Machine-learning estimates, not calculations

When a film of Pa3̄ SrN₂O₆ (110) on Immm Sr₂PdO₃ (001) is calculated with estimated r2SCAN+rVV10, the separation work is 0.46 J/m².
We ran estimated r2SCAN+rVV10 on a film of P6₃/mmc AuSn (101̄1) on F4̄3m TiPtSn (100) (remark: this method failed a lab check: work of separation) and found that its separation work is 2.05 J/m².
When a film of Fm3̄m RbCl (100) on F4̄3m AlP (110) is calculated with estimated r2SCAN+rVV10, the separation work is 0.3 J/m².
When P4/mmm PdHg(101) on R-3c Ga2O3(10-11) is calculated with estimated r2SCAN+rVV10 (remark: this method failed a lab check: work of separation), the separation work is 1.12 J/m².
We ran estimated r2SCAN+rVV10 on a film of Pm3̄m ScAl₃ (100) on I4/mcm TiSb₂ (110) and found that its separation work is 1.89 J/m².
When a film of Cmcm BaPd (010) on Fm3̄m Pt (110) is calculated with estimated r2SCAN+rVV10, the separation work is 2.48 J/m².
When a film of Pnnm PtGe₂ (110) on Fm3̄m Al (110) is calculated with estimated r2SCAN+rVV10, the separation work is 1.92 J/m².
When a film of I4₁/a SrMoO₄ (112) on I4̄2d SiO₂ (110) is calculated with estimated r2SCAN+rVV10, the separation work is 1.44 J/m².
When Pnma Co2Si(001) on P-6m2 WC(10-10) is calculated with estimated r2SCAN+rVV10, the separation work is 3.94 J/m².
We ran estimated r2SCAN+rVV10 on a film of I4/mmm NbGa₃ (112) on R3̄m Sb (011̄5) and found that its separation work is 1.05 J/m².
When a film of Pm3̄m LiTl (110) on Pnnm CaCl₂ (010) is calculated with estimated r2SCAN+rVV10 (remark: this method failed a lab check: work of separation), the separation work is 0.4 J/m².
We ran estimated r2SCAN+rVV10 on a film of Pbcn W₂C (010) on Pm3̄m MgPd (110) and found that its separation work is 3.25 J/m².
When a film of Fm3̄m VH₂ (110) on P3̄m1 Ni₂In₃ (101̄0) is calculated with estimated r2SCAN+rVV10, the separation work is 2.47 J/m².
We ran estimated r2SCAN+rVV10 on Ni (001) on ZrC (001) (rock salt structure) (remark: this method has passed no lab check, and failed one on pairs that react) and found that its ideal work of separation (W_sep) is 3.34 J/m².
We ran estimated r2SCAN+rVV10 on a film of Fm3̄m Co₂MnAl (100) on P6/mmm HfB₂ (112̄0) and found that its separation work is 4.58 J/m².
When a film of Fdd2 Y₃Ge₅ (001) on P4₂/mnm GeO₂ (100) is calculated with estimated r2SCAN+rVV10 (remark: this method failed a lab check: work of separation), the separation work is 0.92 J/m².